A fitted model's guesses (not first-principles results).

Within ML-HSE06, on the structure from HSEsol, Tl₂SI₄ in #139 is found to have an ion-clamped dielectric constant from the HSE06 hybrid functional of 5.63. Hf(CO3)2 in P63/mmc was studied in ML-HSE06, on the structure from r²SCAN, where its ion-clamped dielectric constant from the HSE06 hybrid functional equals 2.71. Within ML-r²SCAN+U and HSE06, CuZr₂(PO₄)₂ in #14 is found to have an optical dielectric constant of 3.57. Within ML-HSE06, on the structure from r²SCAN, Mn₇VO₁₆ in #1 is found to have an optical dielectric constant of 6.36. Within ML-HSE06, LuLa₃I₆ in #194 is found to have an optical dielectric constant of 8.5. RbFe₂GeS₅ in #63 was studied in ML-r²SCAN and HSE06, where its optical dielectric constant equals 5.22. Within ML-r2SCAN, NaAg₃HfS₄ in #215 is found to have a r2SCAN-calculated ε_inf of 4.49. Li₄Bi₃Sb₂RhS₉ in #31 was studied in ML-r2SCAN, where its r2SCAN-calculated ε_inf equals 10.3. Sr₂Li₆MgIn₄Te₄S₈ in #146 was studied in ML-r2SCAN, where its optical dielectric constant equals 5.24. Within ML-r²SCAN+U and HSE06, SrCoRuO₆ in #149 is found to have an optical dielectric constant of 7.42. Within ML-r2SCAN, Sr₄TiO₆ in #225 is found to have an optical dielectric constant of 3.85. Within ML-HSEsol, CuMg₂AlS₄ in #31 is found to have an optical dielectric constant of 4.44. 2H delafossite AgAlO₂ was studied in ML-r2SCAN, where its r2SCAN-calculated ε_inf equals 5.43. Tl₃VO₄ in #173 was studied in ML-HSE06, where its optical dielectric constant equals 4.67. Ce4BeNiTe2Se2O4 in Fdd2 was studied in ML-r²SCAN+U and HSE06, where its optical dielectric constant equals 6.99. Ga₂SbAs in #33 was studied in ML-r2SCAN, where its r2SCAN-calculated ε_inf equals 13.5. BaHfSiN2O2 in Pna21 was studied in ML-HSE06, where its optical dielectric constant equals 3.97. ZnTiO₃ in #161 was studied in ML-r2SCAN, where its optical dielectric constant equals 5.57. Within ML-r2SCAN, Sr₃Li₄Ac₄MgAs₈ in #8 is found to have a r2SCAN-calculated ε_inf of 9.2. CdZr₄(AsO₄)₆ in #148 was studied in ML-HSE06, where its optical dielectric constant equals 2.95. In₂TiO₅ in #15 was studied in ML-PBE0, where its optical dielectric constant equals 4.67. Ag2YBO4 in I-4 was studied in ML-r2SCAN, where its optical dielectric constant equals 4.64. Cd₂CoO₄ in #91 was studied in ML-HSE06, on the structure from r²SCAN+U, where its optical dielectric constant equals 5.94. PbBi₂Te₄ in #46 was studied in ML-HSE06, where its optical dielectric constant equals 23.9.